Machine-learning estimates, not calculations

We ran estimated hybrid DFT (HSE06) on Ti on Mo's site next to interstitial Mn in 2H-MoS2 (P63/mmc) and found that its association energy (energy cost of separating the pair) for Fermi energy at the valence band edge is 1.34 eV.
When a complex of a Nb-for-La substitution and a Mg-for-La substitution in A-type La₂O₃ is calculated with surrogate hybrid DFT (HSE06), the association energy (energy cost of separating the pair) for Mg_La⁻ + Nb_La⁻ -> (Mg_La–Nb_La)²⁻ is 0.09 eV.